Read every value below as a machine-learned estimate of what the stated method would give, not as a calculation or measurement. Some random noise has been added.

The short answer is that the ML-predicted r2SCAN+rVV10 relaxed separation work for the Tl(0001)/Pd₂Si(0001) interface after the addition of O at a dose of 9.0e14 cm^-2 (remark: this method has passed no lab check, and failed one on pairs that react) is 1.12 J/m².
Here the association energy (neutral defects, isolated defects minus complex) for a substitutional yttrium impurity at the zinc site paired with a selenium vacancy (Y_{Zn}–V_{Se}) in cubic ZnSe is given by ML-predicted HSE06 as about 1.3 eV.
ML-predicted HSE06 predicts the interstitial-to-cluster binding energy for an extra W atom between lattice sites attached to a vacancy decorated with four Bi on adjacent substitutional sites in elemental silicon-I (remark: all defects neutral) to be about 0.7 eV.
At the ML-predicted HSE06 level, the binding energy (positive if they attract) (between neutral defects) for a complex of a H interstitial and substitutional H on the O site in hexagonal lanthanum(III) oxide (P-3m1, No. 164) is 2.6 eV.
The ML-predicted r2SCAN data give the segregation energy (minimum dopant energy over interface sites minus its energy within the semiconductor) for the FeB₄/Si(110) interface with one Sc atom in an interstitial position (remark: an idealized interface) as -2.18 eV.
Estimated binding energy for neutral defects (energy cost of separating the pair) for the phosphorus-platinum pair (P_O–Pt_i) in cubic Y2O3 (Ia-3) (ML-predicted HSE06): 5.0 eV.
